Task: estimate the ML model of the study of a defect (r2SCAN+rVV10, against HSE06's band edges, with one trapped carrier's self-interaction removed) result for a substitutional Al impurity at the Mg site in Mg4Se3S in No. 160 (remark: further charges may be stable).
Answer: defect's formation energy in mid-gap, under the growth that favours it -0.55 eV

Task: estimate the ML-DFT (r2SCAN) result for the (10-11) surface of CsTa3O6 in R-3.
Answer: surface energy 0.60 J/m2

Q: What does ML-DFT (r2SCAN) give for BaCoRhAs2 in No. 119?
A: The shear modulus is 36.7 GPa.

Task: estimate the ML-r2SCAN+rVV10 result for a-BiGaSeS (atomic ratio Bi:Ga:Se:S = 34:19:22:25) (remark: a learned potential made the glass).
Answer: formation energy -0.37 eV/atom

Q: What does ML-r2SCAN+rVV10 give for amorphous Ti52B29P19 oxide (remark: a learned potential made the glass)?
A: The formation energy is -2.89 eV/atom.

Q: What does ML-DFT (r2SCAN) give for CaCo2Si2 in No. 139?
A: The mean linear thermal expansion at 300 K is 9.7 ppm/K.

Q: What does ML-HSE06 on a learned potential's paths give for Ca migration by the interstitial mechanism in Ca3SrTa2O9 in P63/mmc (charge: 2, path: the easiest)?
A: The migration barrier is 0.77 eV.

Task: estimate the ML-r2SCAN+rVV10 with HSE06 band edges result for palladium(001) in contact with TiO2-terminated strontium titanate (001).
Answer: electron barrier 0.77 eV